Neural-network predictions for real and hypothetical materials (not simulated directly)

Calculations on the O_Ca–Ca_O double antisite in ZnCa5O6 (C2/m) (charge: 0) with ML-r²SCAN yield a defect formation energy E_form of a closely spaced antisite pair of 6.97 eV.

Calculations on Ni3Si on AlAs(001) with ML-r2SCAN with HSE06 band edges (remark: this method failed a lab check) yield a Schottky barrier Φn of 0.90 eV.

With ML-r2SCAN+rVV10, we obtain for amorphous Ta58Fe42 oxide (remark: a learned potential made the glass) a per-atom formation energy of -2.75 eV per atom.

With ML-r2SCAN+rVV10, we obtain for amorphous zinc magnesium oxide (Mg/(Zn+Mg) = 0.34) (remark: a learned potential made the glass) an E-modulus of 97 GPa.

Calculations on a-Si-La-Ba-B-O-N (cation ratio Si:La:Ba:B = 57:27:10:6, N/(N+O) = 0.43) with ML-r²SCAN (remark: a learned potential made the glass) yield a static dielectric constant ε0 of 13.2.

With ML-r2SCAN with HSE06 band edges, we obtain for a Ge-on-W antisite defect in Ge2WO7 (P21) (remark: further charges may be stable) a (+/0) defect level above the top of the valence band of 1.48 eV.

Calculations on interstitial Ag diffusion in Ag4InCa (Pna21) (path: the easiest) with ML-r2SCAN on a learned potential's paths yield a migration energy of 0.06 eV.

Calculations on RbBF4 (Pnma) with ML-r²SCAN yield an ε(0) of 4.82.

With ML-r2SCANh, we obtain for Fe9Mn3Te2O24 (Cmc21) an ε(0) of 15.6.

With ML-r²SCAN, we obtain for Ag3Hf in contact with ZrO2, with 4.5 O/nm² at the interface (remark: a learned potential made the glass) a W_sep (unrelaxed) of 3.80 J/m^2.

Calculations on LaAl0.75Sc0.25O3/Ba0.5Pb0.5ZrO3 on a (001) SrTiO3 substrate with an ML model of a dielectric-dependent hybrid + SOC (remark: this method failed a lab check) yield a ΔEc (Ba0.5Pb0.5ZrO3 relative to LaAl0.75Sc0.25O3) of -1.51 eV.

Calculations on C6H5N3O (P21/c) with ML-r2SCAN+rVV10 yield a mh* of 5.6 m0.